ML-hybrid DFT (HSE06) predicts that Cs₃CrN₃ (space group C2/m) has a predicted E_gap of 2.0 eV.

ML-hybrid DFT (HSE06) gives Cs4Li2Al2As3P (space group Cm) a predicted E_gap of 1.8 eV.

ML-hybrid DFT (HSE06) predicts that FrSc₅Se₈ (space group C2/m) has a predicted E_gap of 1.9 eV.

ML-hybrid DFT (HSE06) predicts that Ce₆UO₁₅ (space group P3m1) has a predicted E_gap of 3.1 eV.

ML-DD-r²SCANH with spin-orbit coupling predicts that Ba₂Cu₂PaSe₅ (space group C2/m) has a predicted E_gap of 1.5 eV.

ML-hybrid DFT (HSE06) predicts that BaSrZn₄F₁₂ (space group Cc) has a predicted E_gap of 6.6 eV.

an ML model of an optimally tuned hybrid with spin-orbit coupling gives Zn₃Sr₄O₇ (space group P2₁) a predicted E_gap of 4.8 eV.

ML-hybrid DFT (HSE06) gives Rb₃GaF₆ (space group P-1) a predicted E_gap of 8.0 eV.

ML-hybrid DFT (HSE06) gives RaLu₂Se₄ (space group Pnma) a predicted E_gap of 2.2 eV.

ML-HSE06+D3 gives TaMo₇F₄₈ (space group Immm) a predicted E_gap of 0.7 eV.

ML-G0W0 with spin-orbit coupling predicts that In₂SiTe (space group I-42d) has a predicted E_gap of 0.9 eV.

ML-hybrid DFT (HSE06) predicts that Ba₅SnCl₅ (space group P-1) has a predicted E_gap of 0.0 eV.